Neural-network predictions.

amorphous As$_{23}$Si$_{8}$Se$_{37}$Te$_{32}$ by an ML model of a learned potential => mass density ρ$_{m}$ 4.53 g/cm^3
amorphous Si66Y21Ta13 oxide by an ML model of a learned potential => mass density ρ$_{m}$ 3.51 g/cm^3
amorphous Mn53Mg47 oxynitride with 8% N by an ML model of a learned potential => mass density ρ$_{m}$ 3.61 g/cm^3
amorphous Si$_{0.44}$La$_{0.37}$Al$_{0.19}$O$_{1.188}$N$_{0.355}$ by an ML model of a learned potential => mass density ρ$_{m}$ 4.34 g/cm^3